{"formula": "Co3MnV2", "sg": "Cmmm", "xc": "ML-r2SCAN", "unscreened plasma frequency [eV]": 3.42}
{"formula": "Y3VC2N2", "sg": "P63/mmc", "xc": "ML-r2SCAN", "unscreened plasma frequency [eV]": 1.70}